Estimates, from a fitted model

# ML-estimated energy gap [eV]; ML-estimated heat of formation [eV per atom]; ML-estimated optical dielectric constant; ML-estimated melting point T_m [K]
BaSiAg₂S₄: 2.40 -1.1 5.5 1300
Ta₂PdSe₂S₄: 0.76 -0.9 15.4 1400
RbSmSi₀.₁Ge₀.₉Se₄: 2.24 -1.3 5.6 1200
La₃Ge₅N₉O: 3.24 -0.9 5.5 1800
Bi3.95As0.05Se7: 0.54 -0.27 20.3 960
PrErSe3: 1.60 -2.1 7.8 1800
Na₃GaN₂ (space group C2/c, No. 15): 1.78 -0.33 4.08 1100
Rb₀.₈₅Cs₀.₁₅Gd₂CuS₄: 2.00 -1.9 5.7 1600
Y₅GaS₉: 2.75 -2.1 6.0 1700
Rb₃Sb₁.₅Bi₀.₅Cl₉: 2.70 -1.5 3.59 820
Zn₀.₃Hg₀.₇S: 1.24 -0.45 7.3 1200
K2HoAg3Se4: 1.62 -1.1 6.1 1200
PbZr₀.₆₁Ti₀.₃₉O₃: 3.63 -2.6 5.7 1500
Sb₁.₉As₀.₁Te₃: 0.31 -0.12 48.9 820
CsIn₀.₂₉W₁.₇₁O₆: 3.49 -2.3 3.91 1300
Cs₃BiGe₂O₇: 3.64 -1.9 3.19 1200
Cs₀.₇Rb₀.₃GaS₂: 3.72 -1.3 3.86 1200
Re₃S₇Br₁.₇₅Cl₅.₂₅: 1.48 -0.56 5.6 660
PrBiS₃ (space group Pnma, No. 62): 1.04 -1.3 10.3 1400
TeSe₂.₂₅O₀.₇₅ (space group R-3c, No. 167): 1.59 -0.26 9.4 580
AgBSe₄: 1.91 -0.15 7.1 760
Er₃Mn₃Sn₄S₁₁: 1.42 -1.2 8.4 1300
LiY4F13: 9.96 -4.3 2.29 1300
RbMn₃Ga₂AsSe₅: 1.89 -0.8 5.9 1300
Al₀.₆₄In₀.₁₃Ga₀.₁₄₂₆B₀.₀₈₇₄N (space group P6₃mc, No. 186): 4.17 -1.2 4.53 2100
Yb₀.₅Gd₀.₅VO₄: 3.56 -3.1 3.90 2000
CsBa2Ta3O10: 3.62 -3.2 4.10 1900
LiFe0.5In0.5Te2: 1.04 -0.59 7.0 920
BaAl₂Se₄: 4.19 -1.6 4.78 1500
ClHf₄O₃NH₈S₂ (space group P2₁/c, No. 14): 3.14 -1.5 4.54 1100
Ti2FeSiSe4 (space group I-42m): 0.44 -0.9 14.7 1300
GeRb₂Sb₄Zn₃: 0.41 -0.30 11.1 930